Pd5In3 on c-BN(110) was studied in ML-r2SCAN with HSE06 band edges (remark: this method failed a lab check), where its electron barrier equals 2.40 eV.

Within ML-r2SCAN+rVV10 with HSE06 band edges, 1L SnO contacted by Ni (100) (remark: this method failed a lab check) is found to have an electron barrier of 1.87 eV.

Within ML-r2SCAN with HSE06 band edges, PtTe2 on top of Ge (001) (remark: this method failed a lab check) is found to have an electron barrier of 0.57 eV.

Within ML-r2SCAN+rVV10, 1L Bi2Se3 contacted by Ru (11-20) is found to have a unrelaxed work of separation of 5.01 J/m².

a GaP/ZnSe heterostructure, coherently strained to (001)-oriented ZnSe0.5Te0.5 was studied in ML-HSE06 with spin–orbit coupling (remark: this method failed a lab check), where its hole barrier from the first layer into the second equals 0.61 eV.

The point defect Sr_Cs in orthorhombic Cs2ZnPb (Cmcm) was studied in ML-r2SCAN with HSE06 band edges (remark: further charges may be stable), where its transition level above valence band (0/-1) equals 0.82 eV.

cubic TaC (100) on an orthorhombic PdS2 (001) substrate was studied in ML-r2SCAN+rVV10 with HSE06 band edges (remark: this method failed a lab check), where its electron barrier equals 0.22 eV.

a film of Cu (001) on ZnAl2O4 (001) was studied in ML-r2SCAN+rVV10 with HSE06 band edges, where its electron barrier equals 2.42 eV.

monoclinic HgCdO2 (11-1)/scheelite-type ZrGeO4 (001) was studied in ML-r2SCAN+rVV10 with HSE06 band edges, where its valence offset (film less substrate) equals 1.42 eV.

Within ML-DFT (r2SCAN), Nb5VO15 (P-1) (temperature: 300) is found to have a mean lattice thermal conductivity with one isotope of each element at 300 K by the Boltzmann equation in r2SCAN of 3.6 W/(m K).

a solid solution of indium in aluminum at a temperature of 900 K was studied in ML-DFT (r2SCAN), where its free energy of segregation to grain boundaries equals -0.49 eV.

triclinic Ho2Cu(SeO4)2(GeO3)2(010) (P-1) (from the bulk band edges) was studied in ML-DFT (r2SCAN) (remark: 4f levels left out), where its ionization potential equals 7.60 eV.

non-crystalline germanium-silicon-tellurium-selenium (29 at.% Ge, 8 at.% Si, 43 at.% Te and 20 at.% Se) was studied in ML-r2SCAN with HSE06's shift (remark: a learned potential made the glass; this method failed a lab check), where its estimated Tauc gap equals 0.75 eV.

rhombohedral Li6Nd9Hf6S14 (R-3) was studied in ML-r2SCAN, quasi-harmonic to first order, where its mean linear thermal expansion at 300 K by r2SCAN equals 11.3 10⁻⁶/K.

Within an ML model of the study of a defect (r2SCAN, against HSE06's band edges), the point defect C_i in hexagonal CdSe (P63mc) (remark: further charges may be stable) is found to have a defect's formation energy in mid-gap, under the growth that favours it of 4.96 eV.

orthorhombic Al5As4P (C2221) was studied in ML-r2SCAN+rVV10, where its formation energy equals -0.63 eV/atom.

monoclinic Ca2VBiO6 (P21/c) was studied in ML-DFT (r2SCAN), where its hole mass equals 1.42 m_e.

Within ML-DFT-PBEsol, the (001) surface of SrZr2N3 (I4/mmm) is found to have a surface energy of 0.72 J/m2.

Within ML-r2SCAN+rVV10 with HSE06 band edges, the point defect Se_Cl in monoclinic Cd2AsCl2 (P21/c) (remark: further charges may be stable) is found to have a transition level above valence band (0/-1) of 0.06 eV.

Within ML-r2SCAN, averaged at 300 K, over all directions, Sr2Zr2S3O3 (P21) is found to have a mean hole mass of 1.17 mₑ.

TiTe on InAlP2(110) was studied in ML-DFT (r2SCAN), where its interface energy equals 0.15 J/m².

Ag vacancy diffusion in tetragonal AgZnBSe3 (I-42d) (ion charge: 1, path: the easiest) was studied in ML-r2SCAN+rVV10 on a learned potential's paths, where its migration barrier equals 0.44 eV.

an In0.375Al0.625As/In0.625Ga0.375As heterostructure, coherently strained to (001)-oriented GaAs was studied in ML-HSE06 with spin–orbit coupling (remark: this method failed a lab check), where its hole barrier from the first layer into the second equals -0.41 eV.

Within ML-DFT (r2SCAN), cubic LaThPt4 (F-43m) is found to have a shear modulus of 61 GPa.